Learned estimates of DFT results for known or invented materials (not first-principles results):

ML-r²SCAN+rVV10 predicts that lithium bromide (110) deposited on beryllium fluoride (101̄0) (remark: this method failed a lab check) has a work of separation of 0.72 J/m².

ML-r2SCAN meta-GGA predicts that Mg2SiF8 (C2/m) (at 300 K) has an isotopically pure lattice thermal conductivity of 7.5 W/(m K).

ML-r2SCAN meta-GGA predicts that a (201̄)-oriented NbTa₂HfC₄ surface (P2/m, #10) has a work function of 3.43 eV.

ML-r²SCAN on a learned potential's paths predicts that V_Cu migration in Cu₆Si₅ (C2/c, #15) (path: the easiest) has a migration barrier of 1.00 eV.

ML-r²SCAN+rVV10 with HSE06 band edges predicts that an arsenic telluride (201)/Ta₂S₅(100) [C2/c] stack has a valence offset (film less substrate) of 0.99 eV.

ML-r2SCAN meta-GGA gives palladium in molybdenum at 600 K a free energy of segregation to grain boundaries of -1.17 eV.

ML-DD-RSH-CAM gives a Sn substitutional on In (SnIn) in InCuCl₄ (P4̄2c, #112) (remark: further charges may be stable) a transition level above valence band (+1/0) of 2.95 eV.

ML-r2SCAN meta-GGA predicts that Pd₄Pt₅Co (P4/mmm, #123) has a predicted band gap of 0.00 eV.

ML-r²SCAN+rVV10 predicts that Cu₂FrSbS₄ (I4̄2m, #121) has a hole mass of 1.17 m_e.

ML-r²SCAN+rVV10 gives a (001)-oriented Zr₃PTe₂ surface (C2/m, #12) a surface energy of 0.86 J/m2.

ML-r²SCAN+rVV10 with HSE06 band edges predicts that a Ga₇Te₁₀(011̄2)/Li₂CeP₂(0001) stack has a valence offset (film less substrate) of 0.15 eV.

ML-r²SCAN+rVV10 with HSE06 band edges gives S on Se's site in Mg2TeSe (I-42d) (in the growth that favours it most) (remark: further charges may be stable) a formation energy with Fermi level in mid gap of 0.21 eV.